| Formula | Symmetry | Functional | Result |
|---|---|---|---|
| Li2MoTe4O12 | C2/c | ML-DD-r²SCANH with spin-orbit coupling | energy by which the lowest direct gap exceeds the band gap with the DD-r2SCANH functional 0.044 eV |
| monoclinic Sc$_{6}$Hf$_{4}$C$_{8}$Sb | P2/m, monoclinic | ML-DFT (r2SCAN) | C$_{13}$ 58 GPa |
| tetragonal GaAu$_{6}$Bi | P4/mmm, tetragonal | ML-DFT (r2SCAN) | lowest principal unscreened plasma frequency 5.06 eV |
| rhombohedral Na$_{3}$Ca$_{3}$Y$_{2}$Sc$_{2}$Ga$_{2}$ | R3m, rhombohedral | ML-DFT (r2SCAN) | A^U 1.62 |
| rhombohedral KTl$_{2}$ScCl$_{6}$ | R-3, rhombohedral | ML-r²SCAN+rVV10 shifted to the HSE06 gap | n$_{⊥c}$ (λ = 589 nm) 1.89 |
| orthorhombic La$_{2}$ScAu$_{2}$ | Immm, orthorhombic | ML-DFT (r2SCAN) | C$_{13}$ 54 GPa |
| hexagonal Bi$_{4}$As$_{2}$Se$_{3}$ | P6$_{3}$/mmc, hexagonal | ML-r²SCAN+rVV10 | estimated minimum direct band gap 0.27 eV |
| orthorhombic Nb$_{4}$GeS$_{3}$ | Cmmm, orthorhombic | ML-DFT (r2SCAN) | absorptive part of the interband relative permittivity at 1.5 eV 24.0 |